LiH(100)/SiB$_{3}$(010) stack
functional: ML-r²SCAN+rVV10 with HSE06 band edges
valence-band offset (LiH minus SiB$_{3}$): -0.68 eV

P63mc InN(11-20) on R-3m GeSb2Te4(0001)
functional: ML-r²SCAN+rVV10 with HSE06 band edges
valence-band offset (InN minus GeSb$_{2}$Te$_{4}$): -1.03 eV

Fm-3m NaF(100) on Pnnm OsSb2(110)
functional: ML-r²SCAN+rVV10 with HSE06 band edges
valence-band offset (NaF minus OsSb$_{2}$): -3.84 eV

SrCl$_{2}$(111)/KDyS$_{2}$(10-14) stack
functional: ML-r²SCAN+rVV10 with HSE06 band edges
remark: 4f levels left out
valence-band offset (SrCl$_{2}$ minus KDyS$_{2}$): -2.16 eV

Cm ScAl3N4(010) [wurtzite (11-20)] on P-4m2 InGaSb2(100) [zincblende (110)]
functional: ML-r²SCAN+rVV10 with HSE06 band edges
valence-band offset (ScAl$_{3}$N$_{4}$ minus InGaSb$_{2}$): -2.42 eV

Rb$_{2}$Se$_{3}$(010)/cubic La$_{2}$O$_{3}$(110) stack
functional: ML-r²SCAN+rVV10 with HSE06 band edges
valence-band offset (Rb$_{2}$Se$_{3}$ minus La$_{2}$O$_{3}$): 1.11 eV

NaScO$_{2}$(0001)/AlAs(110) stack
functional: ML-r²SCAN+rVV10 with HSE06 band edges
valence-band offset (NaScO$_{2}$ minus AlAs): 0.77 eV

P4/nmm BiOCl(001) on Fd-3m C(110)
functional: ML-r²SCAN+rVV10 with HSE06 band edges
valence-band offset (BiOCl minus C): -1.26 eV